# Properties predicted by machine learning (not first-principles results)

At the ML-r2SCAN with HSE06 band edges level, Sc5Si3 deposited on InAlP2(001) (remark: this method failed a lab check) shows an n-SBH of 0.9 eV. According to ML-r2SCAN with HSE06 band edges, Nb3Au deposited on BeTe(001) (remark: this method failed a lab check) has an n-SBH of 1.9 eV. At the ML-r2SCAN with HSE06 band edges level, ScP deposited on SiGe(001) (remark: this method failed a lab check) shows an n-SBH of 0.5 eV. According to ML-r2SCAN with HSE06 band edges, La2Ni3 on AlP(110) (remark: this method failed a lab check) has an n-SBH of 0.6 eV. At the ML-r2SCAN with HSE06 band edges level, YGa6 deposited on AlSb(001) (remark: this method failed a lab check) shows an n-SBH of 0.8 eV. At the ML-r2SCAN with HSE06 band edges level, VSi2 deposited on H-terminated diamond(111) (remark: this method failed a lab check) shows an n-SBH of 4.8 eV. According to ML-r2SCAN with HSE06 band edges, BaSi6 deposited on InP(001) (remark: this method failed a lab check) has an n-SBH of 0.2 eV. According to ML-r2SCAN with HSE06 band edges, ZrOs2 deposited on α-Ga2O3(0001) (remark: this method failed a lab check) has an n-SBH of 0.3 eV.